Surrogate-model predictions

film of CoGa(110) on ZnO(11-20)
functional: ML-r2SCAN+rVV10
remark: this method failed a lab check: work of separation
work of interfacial separation: 1.29 J/m2

film of Pt2B(10-10) on Al(110)
functional: ML-r2SCAN+rVV10
work of interfacial separation: 3.36 J/m2

Co(0001) on HfSi(111) (FeB structure)
functional: ML-r2SCAN+rVV10
remark: this method has passed no lab check, and failed one on pairs that react
work of separation (WoS): 3.64 J/m2

film of Mg2Sn(110) on PbS(110)
functional: ML-r2SCAN+rVV10
work of interfacial separation: 0.74 J/m2

Pm-3m ScAl3(100) on I213 Hg3S2Cl2(100)
functional: ML-r2SCAN+rVV10
remark: this method failed a lab check: work of separation
work of interfacial separation: 2.05 J/m2

film of LaH2(111) on MgWO4(010)
functional: ML-r2SCAN+rVV10
remark: this method failed a lab check: work of separation
work of interfacial separation: 0.96 J/m2

film of BaS(100) on LuNiSb(110)
functional: ML-r2SCAN+rVV10
work of interfacial separation: 0.82 J/m2

film of Co2FeSi(110) on PtSb(10-11)
functional: ML-r2SCAN+rVV10
work of interfacial separation: 2.73 J/m2

Pt3Sn(111) on SrMoO3(110) (cubic perovskite structure)
functional: ML-r2SCAN+rVV10
remark: this method has passed no lab check, and failed one on pairs that react
work of separation (WoS): 1.51 J/m2

film of CoSn(0001) on InSb(111)B
functional: ML-r2SCAN+rVV10
remark: this method failed a lab check: work of separation
work of interfacial separation: 2.31 J/m2

film of hexagonal Co(10-10) on rhombohedral Ga2O3(01-12)
functional: ML-r2SCAN+rVV10
remark: this method failed a lab check: work of separation
work of interfacial separation: 1.74 J/m2

film of ThSe(100) on hexagonal BN(0001)
functional: ML-r2SCAN+rVV10
remark: this method failed a lab check: work of separation
work of interfacial separation: 0.34 J/m2

P63/mmc Re(0001) on I4/mcm W5Si3(101)
functional: ML-r2SCAN+rVV10
work of interfacial separation: 5.14 J/m2

film of ZrPtGe(100) on ZrAl3(001)
functional: ML-r2SCAN+rVV10
work of interfacial separation: 3.58 J/m2

Be(0001) on V-ended V3Si(111) (A15 structure)
functional: ML-r2SCAN+rVV10
remark: this method has passed no lab check, and failed one on pairs that react
work of separation (WoS): 3.87 J/m2

film of Pt(111) on MoP(10-11)
functional: ML-r2SCAN+rVV10
work of interfacial separation: 4.23 J/m2